Calculated results with some random noise added

Formula, Symmetry, System, Method, Remark, Result
GeO2, -, "As(i) with charge +5, rutile", approximate r2SCAN, -, migration energy (along [1 0 0]) 1.5 eV
zinc-blende GaAs, -, In on Ga's site next to N on As's site, approximate HSE06, -, binding energy at E_F = the conduction band's bottom 0.28 eV
zinc-blende ZnS, F-43m, interstitial H next to interstitial H, approximate HSE06, -, binding energy (positive if they attract) (between neutral defects) 3.9 eV
monoclinic HfO2, P21/c, C at an O site paired with a F atom at an interstitial site, approximate HSE06, C_O–F_i can rearrange into a lower defect; F_i can rearrange into a lower defect, Fermi-level-dependent binding energy at the conduction band's bottom -0.16 eV
Ag, -, "Mo_Ag-V_Ag pair, fcc", approximate r2SCAN, -, migration enthalpy (in all three dimensions) 0.79 eV
2H-WS2, P63/mmc, "extra, interstitial H atom beside an O_S substitution", approximate HSE06, -, binding energy at E_F = the valence band's top 0.92 eV
baddeleyite (ZrO2), -, Si_Zr substitutional defect directly beside Ge occupying one Zr site, approximate HSE06, -, binding energy of the -2 complex 0.93 eV
alpha-quartz SiO2, -, vacancy on the Si sublattice paired with substitutional As on the Si site at nearest-neighbour distance, approximate HSE06, As_Si–v_Si(-3) may not be converged; As_Si–v_Si(-5) can rearrange into a lower defect; the host may rearrange around As_Si–v_Si(-5); As_Si–v_Si(-5) may not be converged, transition level above valence band (-3/-5) 7.24 eV
InGaZnO4, P2/m, "complex of Sn substituting for In and a vacant O site, an ordered alloy", approximate HSE06, -, binding energy (positive if they attract) (Sn_In(+1) + v_O(0) → Sn_In–v_O(+1)) 0.08 eV
wurtzite GaN, -, boron atom occupying a gallium site next to a F_i interstitial, approximate HSE06, B_Ga–F_i can rearrange into a lower defect; F_i can rearrange into a lower defect, binding energy (Fermi level at the conduction band's bottom) 0.32 eV
"Hf0.5Zr0.5O2 in hafnia's polar orthorhombic form, with Hf and Zr in alternate (001) planes", -, V_Hf defect adjacent to a vacancy left by a missing O atom, approximate HSE06, the host may rearrange around v_Hf–v_O(0), transition level above valence band (0/-2) 1.92 eV
θ-Al2O3, -, N on O's site next to a vacancy of Al, approximate HSE06, N_O–v_Al can rearrange into a lower defect, binding energy (positive if they attract) (between neutral defects) 3.28 eV
zinc-blende ZnSe, F-43m, Cl_Se substitutional defect adjacent to a single Cl atom replacing Se, approximate HSE06, -, binding energy (positive if they attract) (Cl_Se(+1) + Cl_Se(+1) → Cl_Se–Cl_Se(+2)) 0.12 eV
sinoite (Si2N2O), -, substitutional boron on the silicon sublattice beside boron replacing a silicon atom, approximate HSE06, -, -1/-2 level relative to the VBM 2.42 eV
cubic Sc2O3, Ia-3, complex of the Sc vacancy and the O monovacancy at nearest-neighbour separation, approximate HSE06, -, "energy lowering upon pairing, v_O(+1) + v_Sc(-3) → v_O–v_Sc(-2) 1.48 eV"
hafnon (HfSiO4), -, substitutional B on the Si sublattice next to N substituting for O, approximate HSE06, B_Si–N_O(+1) has rearranged away from the named sites, thermodynamic charge transition level (+1/-1) from the valence band 2.35 eV
zinc-blende ZnTe, -, C interstitial [0], approximate r2SCAN, -, migration barrier (in all three dimensions) 0.86 eV
cubic BN, -, Mg occupying one B site paired with Mg on the B sublattice at nearest-neighbour distance, approximate HSE06, -, ε(-1/-2) referenced to the valence band edge 2.08 eV
zinc-blende GaSb, -, Ga on the Sb site beside Be at a Ga site, approximate HSE06, Ga_Sb(0) may not be converged, binding energy for all-neutral constituents 0.28 eV
silicon, -, complex of substitutional Sb on the Si sublattice and a Si_i interstitial, approximate HSE06, -, binding energy (positive if they attract) (Sb_Si(+1) + Si_i(+2) → Sb_Si–Si_i(+3)) -0.84 eV
In2O3, Ia-3, "B on interstitial sites with charge +3, bixbyite", approximate r2SCAN, -, migration enthalpy (in all three dimensions) 2.15 eV
"zircon, ZrSiO4", -, V_O vacancy paired with a V_Zr vacancy, approximate HSE06, the host may rearrange around v_O–v_Zr(+3); v_O–v_Zr(+3) may not be converged; the host may rearrange around v_Zr(+1); a lower state of v_Zr(+1) may be missing, binding energy for E_F pinned at the valence band's top 1.44 eV
4H-SiC, -, nearest-neighbour pair of a single Ge atom replacing Si and Be substituting for Si, approximate HSE06, Be_Si–Ge_Si(+1) may not be converged; at or just beyond a band edge in HSE06, (+1/0) level measured from the valence band maximum -0.36 eV
garnet Y3Al5O12, -, Ar interstitial in charge state 0, approximate r2SCAN, "In r2SCAN a form with the displaced host atom further from the guest, or the host further rearranged, lies up to 0.5 eV below the lowest compact form", long-range migration barrier (in all three dimensions) 0.52 eV
β-Si3N4, P63/m, nearest-neighbor pair of an O interstitial and C on the Si site, approximate HSE06, C_Si–O_i(0) can rearrange into a lower defect; C_Si–O_i can rearrange into a lower defect, ε(0/-2) referenced to the valence band edge 2.48 eV
beta-Ga2O3, C2/m, substitutional Ti on the Ga site with Cl occupying one O site as its nearest neighbour, approximate HSE06, -, binding energy (positive if they attract) (Fermi level at the conduction band's bottom) 0.08 eV
rhombohedral LaAlO3, -, Ca_La-Hf_Al complex, approximate HSE06, -, binding energy of the 0 complex 0.48 eV
rutile TiO2, -, F on O's site next to a vacancy of O, approximate HSE06, sensitive to the host's soft mode; F_O–v_O(+3) may not be converged, binding energy with the Fermi level at mid-gap -0.01 eV
zinc-blende SiGe, -, "P_Si-Sn_Ge complex, an ordered alloy", approximate HSE06, P_Si–Sn_Ge(+1) can rearrange into a lower defect; P_Si(+1) can rearrange into a lower defect; Sn_Ge(0) can rearrange into a lower defect, binding energy (positive if they attract) (between neutral defects) -0.24 eV
A-La2O3, -, one Ge atom in place of a host La atom and Si occupying one La site on neighbouring sites, approximate HSE06, -, energy gain upon Ge_La(-3) + Si_La(+1) → Ge_La–Si_La(-2) 1.19 eV
diamond, -, complex of N replacing a C atom and a C atom at an interstitial site, approximate HSE06, -, equilibrium binding energy at the valence band's top 1.91 eV
cubic GaP, -, complex of a V_Ga vacancy and the phosphorus vacancy, approximate HSE06, the host may rearrange around v_Ga–v_P(-4); v_Ga can rearrange into a lower defect; v_P can rearrange into a lower defect, binding energy (positive if they attract) (v_Ga(-3) + v_P(-1) → v_Ga–v_P(-4)) 0.85 eV